Machine-learning estimates, not calculations

surrogate HSE06 gives a nearest-neighbor pair of a Co interstitial and C in place of one O atom in monoclinic HfO2 a reaction energy gain for C_O(+1) + Co_i(+2) → C_O–Co_i(+3) of 0.91 eV. ML-predicted HSE06 predicts that the Ga_Zr-W_Zr pair in monoclinic ZrO2 has a complex binding energy for total charge +2 of 0.37 eV. ML-estimated r2SCAN gives Y(i)(+3) in SiC (space group F-43m) (3C) a migration enthalpy of 2.91 eV. estimated HSE06 predicts that a Ca atom occupying a Si site next to La in place of one Si atom in β-Si3N4 has a binding energy in the neutral charge state of 1.31 eV. ML-HSE06 predicts that Y on the Al sublattice and Ag substituting for Al on neighbouring sites in θ-Al2O3 has an equilibrium binding energy at the conduction band's bottom of 0.17 eV. ML-r2SCAN gives mobile interstitial Cu with charge +1 in Hf0.5Zr0.5O2 in hafnia's polar orthorhombic form, with Hf and Zr in alternate (001) planes an energy barrier for diffusion (excluding formation) of 1.17 eV. estimated HSE06 predicts that the first-neighbour pair formed by an empty N lattice site and one Cl atom in place of a host N atom in wurtzite GaN has a fixed-charge binding energy (q = 0) of 1.27 eV. ML-predicted HSE06 gives Sc at a substitutional site next to a vanadium interstitial in diamond cubic Si (remark: shallow levels aren't counted) a (+/2+) double donor level above the valence band of 0.04 eV.